# Approximate values from a learned model for possibly hypothetical materials (not first-principles results)

According to ML-r2SCAN+rVV10, a neutral Al vacancy in monoclinic Na₃AlSe₃ (space group P2₁/c, #14) (under aluminum-rich conditions) has a formation energy of 4.5 eV.
According to ML-r2SCAN+rVV10, a neutral Ti vacancy in monoclinic Ti₅Te₉Se₅Cl₆ (space group P2, #3) (under titanium-rich conditions) has a formation energy of 5.4 eV.
At the ML-r2SCAN level, a neutral N vacancy in monoclinic Ca₃La₂N₄ (space group C2/m, #12) (under nitrogen-rich conditions) shows a formation energy of 1.9 eV.
At the ML-r2SCAN level, a neutral Au vacancy in trigonal MgAu₈Zn₂ (space group P3̄1m, #162) (under gold-rich conditions) shows a formation energy of 0.4 eV.
At the ML-r2SCAN level, a neutral I vacancy in C18H10F12I2N2 (space group P-1) (I-rich) shows a formation energy of 1.9 eV.
According to ML-r2SCAN, a neutral Ta vacancy in TaMn4Zn (space group F-43m) (Ta-rich) has a formation energy of 3.2 eV.
At the ML-r2SCAN level, a neutral S vacancy in hexagonal NaY₃Al₂Ag₄S₁₀ (space group P6₃/mmc, #194) (under sulfur-rich conditions) shows a formation energy of 2.4 eV.
According to ML-r2SCAN, a neutral O vacancy in Cs2ZrO3 (space group Pnma) (O-rich) has a formation energy of 6.0 eV.
At the ML-r2SCAN level, a neutral Hf vacancy in monoclinic Hf₃In₂Ni₂Sb₂ (space group C2, #5) (under hafnium-rich conditions) shows a formation energy of 2.4 eV.
At the ML-r2SCAN level, a neutral O vacancy in orthorhombic Be₂GeO₄ (space group Pnma, #62) (under oxygen-rich conditions) shows a formation energy of 4.4 eV.
According to ML-r2SCAN+rVV10, a neutral Zn vacancy in monoclinic ZnRh₅S₈ (space group C2/m, #12) (under zinc-rich conditions) has a formation energy of 1.7 eV.
According to ML-r2SCAN, a neutral Ir vacancy in hexagonal Hf₃Ir₂Sn₃ (space group P6̄2m, #189) (under iridium-rich conditions) has a formation energy of 2.3 eV.
At the ML-r2SCAN level, a neutral Ni vacancy in hexagonal RbNiH₃ (space group P6̄2m, #189) (under nickel-rich conditions) shows a formation energy of 1.1 eV.
According to ML-r2SCAN, a neutral C vacancy in hexagonal ScVZnC (space group P6₃mc, #186) (under carbon-rich conditions) has a formation energy of 2.6 eV.
According to ML-r2SCAN, a neutral S vacancy in Y6AsP2S3 (space group C2/m) (S-rich) has a formation energy of 5.0 eV.
According to ML-r2SCAN+rVV10, a neutral S vacancy in Mg5HgS6 (space group C2/c) (S-rich) has a formation energy of 2.1 eV.